Estimated by a model fitted to DFT

surrogate HSE06 gives the complex formed by a Fe interstitial defect and substitutional C on the O site ($\mathrm{Fe_{i}}$–$\mathrm{C_{O}}$) in β-Ga$_{2}$O$_{3}$ an association energy (($\mathrm{C_{O}}$-$\mathrm{Fe_{i}}$)[5+] formed from $\mathrm{C_{O}}$[4+] + $\mathrm{Fe_{i}}$[1+], positive means attraction) of -1.32 eV.
ML-estimated HSE06 gives Sc on Hf's site next to Te on O's site in monoclinic HfO2 in P21/c an association energy (E$_{F}$ at midgap, positive means attraction) of 0.49 eV.